{"compound": "Zn2AgSi", "space_group": "P21/m", "method": "ML-r²SCAN", "electronic DOS g(EF) [per eV per atom]": 0.230}
{"compound": "Cd2MnSn2O8", "space_group": "C2/m", "system": "at 300 K", "method": "ML-r2SCAN+U", "lattice thermal conductivity along the c axis [W/m·K]": 10.0}
{"compound": "Sr3Y2O6", "space_group": "I4/mmm", "method": "ML-GW (G₀W₀@r2SCAN)", "predicted minimum direct band gap with spin-orbit coupling [eV]": 5.00}
{"compound": "La3WN5", "space_group": "I4/mcm", "system": "(1 1 2) surface", "method": "ML-r²SCAN", "predicted surface band gap [eV]": 1.02}
{"compound": "ErSn3Si2", "space_group": "Imma", "method": "ML-r²SCAN", "small-sphere absorption in water over the 400–700 nm range [μm²/μm³]": 10.3}
{"compound": "EuOs4B4", "space_group": "P4_2/n", "method": "ML-r²SCAN", "width of the hyperbolic frequency range [eV]": 0.000}
{"compound": "Co3CSi4", "space_group": "R3", "method": "ML-r²SCAN", "magnetization M [μ_B/atom]": 0.065}
{"compound": "AgNiTaO6", "space_group": "C2/c", "system": "at T = 300 K", "method": "ML-r²SCAN", "median heat-carrier lifetime [ps]": 11.2}
{"compound": "ZrTi3Sn2C2", "space_group": "P3m1", "method": "ML-r²SCAN", "ρ0λ product [×10⁻¹⁶ Ω m²]": 13.9}
{"compound": "YMo2Ga2", "space_group": "I4/mmm", "method": "ML-r²SCAN", "cell volume per atom [Å³/atom]": 18.2}
{"compound": "NbVSnMn", "space_group": "F-43m", "method": "ML-r²SCAN", "colour parameter L*": 78.7}
{"compound": "N20H16Cl2O4", "space_group": "P-1", "method": "ML-r2SCAN with spin–orbit coupling", "valence-band spin-splitting constant [eV Å]": 0.0000}
{"compound": "Si8H16Cl3As4S2Sb", "space_group": "P-1", "method": "ML-r²SCAN", "r2SCAN gap without SOC [eV]": 2.81}
{"compound": "CuFeWS4", "space_group": "P4122", "method": "ML-r²SCAN", "E_coh [eV atom⁻¹]": 4.59}
{"compound": "N8H14F3AsS", "space_group": "P-1", "method": "ML-r2SCAN+rVV10 shifted to the HSE06 gap", "photon energy at which the direct absorption coefficient reaches 1 μm⁻¹ [eV]": 4.84}
{"compound": "Pb3HgTi4O12", "space_group": "I4mm", "method": "ML-HSE", "optical index n": 2.38}
{"compound": "Mn3CdO8", "space_group": "Immm", "method": "ML-HSE", "μ_0M_s [T]": 0.573}
{"compound": "TiHf2Ge6", "space_group": "P6/mmm", "method": "ML-r²SCAN", "reflectance at 650 nm [%]": 58.7}
{"compound": "CoPt2Zn2", "space_group": "C2/m", "method": "ML-r²SCAN", "ωp,min [eV]": 4.83}
{"compound": "GaVO4", "space_group": "I-4", "method": "ML-r²SCAN", "maximum effective transverse piezoelectric coefficient e31,f [C/m2]": 0.289}
{"compound": "Ca2Mg3F12", "space_group": "P-1", "method": "ML-r²SCAN", "predicted minimum direct energy gap [eV]": 2.09}
{"compound": "CrTc8Mo3C8", "space_group": "P-3", "method": "ML-r²SCAN", "largest local moment [Bohr magnetons]": 1.72}
{"compound": "Nb3Al4", "space_group": "Immm", "system": "neutral aluminum vacancy defect (Vac(Al)), Al-rich regime", "method": "ML-r²SCAN", "change in total magnetization [Bohr magnetons]": 0.00}
{"compound": "CeMn2Al2", "space_group": "I4/mmm", "method": "ML-r²SCAN", "current spin polarisation P [%]": 5}
{"compound": "Sr2Rh3Au", "space_group": "R-3m", "method": "ML-r²SCAN", "ωp,min [eV]": 2.89}
{"compound": "Al4Zr5", "space_group": "I4/mmm", "method": "ML-r²SCAN", "imaginary relative permittivity (2nk) at 633 nm": 20.3}
{"compound": "Y6Ge3TeS2", "space_group": "C2/m", "method": "ML-r2SCAN+rVV10", "small-sphere absorption in water over the 400–700 nm range [μm²/μm³]": 15.4}
{"compound": "ScRh2B2", "space_group": "I4/mmm", "method": "ML-r²SCAN", "ρ [g/cm^3]": 7.50}
{"compound": "Al5Cu6Zn", "space_group": "Pmna", "method": "ML-r²SCAN", "E(lowest non-FM order) − E(FM) [meV per magnetic atom]": 1}
{"compound": "Y2Zn23Sn4Sb", "space_group": "P-3", "method": "ML-r²SCAN", "elastic constant C11 [GPa]": 115}
{"compound": "Ce7GdTe14S2Br16", "space_group": "C2/m", "method": "ML-r2SCAN+rVV10", "Young's modulus [GPa]": 23.8}
{"compound": "CaTlGaS2O12", "space_group": "P321", "method": "ML-r2SCAN+U", "elastic constant C11 [GPa]": 91}